At the ML-r2SCAN level, a (010)-oriented surface of TiAlV₃Ge₂Pd₇ (Pmm2, orthorhombic) shows a specific surface energy of 1.60 J m-2.
At the ML-r2SCAN+rVV10 level, a (111)-oriented surface of C₁₂H₁₂BO₈Tl (P1̄, triclinic) shows a specific surface energy of 0.19 J m-2.
At the ML-r2SCAN level, a (013)-oriented surface of thallium potassium sulfide (TlK₃₁S₁₆) (Imm2, orthorhombic) shows a specific surface energy of 0.28 J m-2.
At the ML-r2SCAN level, a (112̄1)-oriented surface of plutonium platinum phosphide (Pu₂Pt₆P₃) (P6̄2m, hexagonal) shows a specific surface energy of 1.16 J m-2.
At the ML-r2SCAN level, a (101̄4)-oriented surface of tantalum gallium nitride (Ta₄GaN₃) (R3̄m, rhombohedral) shows a specific surface energy of 1.57 J m-2.
At the ML-r2SCAN+rVV10 level, a (001)-oriented surface of lanthanum copper phosphide (LaCu₂P₂) (I4/mmm, tetragonal) shows a specific surface energy of 1.16 J m-2.
At the ML-r2SCAN level, a (111)-oriented surface of Ca₂As₇I (P2₁3, cubic) shows a specific surface energy of 0.29 J m-2.
According to ML-r2SCAN, the (110) surface of TaNbNi2Ru2 (Fmm2) has a specific surface energy of 2.67 J m-2.
At the ML-r2SCAN level, a (101)-oriented surface of aluminum germanide (AlGe) (P2₁/c, monoclinic) shows a specific surface energy of 0.74 J m-2.
According to ML-r2SCAN+rVV10, the (130) surface of BaHf4N6 (Cmcm) has a specific surface energy of 1.48 J m-2.
According to ML-r2SCAN, a (102̄)-oriented surface of Ca₄Cd₃ZnSn₈O₂₄ (Pm, monoclinic) has a specific surface energy of 1.33 J m-2.
At the ML-r2SCAN level, a (100)-oriented surface of Na₆LiBa₂ intermetallic (C2/m, monoclinic) shows a specific surface energy of 0.27 J m-2.